These calculated values have been blurred a little, so none is exact.

Our approximate r2SCAN+rVV10 with HSE06 band edges estimate of the hole injection barrier for YB12(100) on top of CoAsS(010) (remark: this method failed a lab check: a barrier's change between two metals on one substrate) is about 1.09 eV.
When the Mg–GaSb(110) interface (remark: this method failed a lab check: a barrier's change between two contacts on one III–V crystal; this method failed a lab check: a barrier's change between two nitrides or other such compounds on Si or Ge) is treated with approximate r2SCAN with HSE06 band edges, the hole injection barrier is about 0.62 eV.
Modelling IrSi(101) on top of RbCl(100) (remark: this method failed a lab check: a barrier's change between two metals on one substrate) with approximate r2SCAN+rVV10 with HSE06 band edges, one finds that the hole injection barrier is 3.0 eV.
Evaluating the hole injection barrier for a crystalline Mo3YN4 electrode on ZrO2 (remark: a learned potential made the glass; doubtful) with approximate r2SCAN with HSE06 band edges gives 4.1 eV.
We report the approximate r2SCAN with HSE06 band edges hole injection barrier for the TiSi–Si(111) interface, with segregated Hf (remark: this method failed its lab check) as 0.76 eV.
Q: What is the approximate r2SCAN with HSE06 band edges hole injection barrier for the Mo3Si–H-terminated diamond(111) interface (remark: this method failed its lab check)? A: 0.4 eV.
In the case of PtSe2(0001) on top of MgGeO3(11-1) (remark: this method failed a lab check: a barrier's change between two metals on one substrate), the hole injection barrier from approximate r2SCAN+rVV10 with HSE06 band edges is 0.97 eV.
According to approximate r2SCAN+rVV10 with HSE06 band edges, the hole injection barrier for TiC(100) on top of BaTe(100) (remark: this method failed a lab check: a barrier's change between two metals on one substrate) equals 0.9 eV.
In approximate r2SCAN with HSE06 band edges, the hole injection barrier associated with the TiAl3–CdTe(110) interface (remark: this method failed its lab check) is 1.6 eV.
Here the hole injection barrier for LaZn5 on Si(111) (remark: this method failed its lab check) is given by approximate r2SCAN with HSE06 band edges as 1.4 eV.
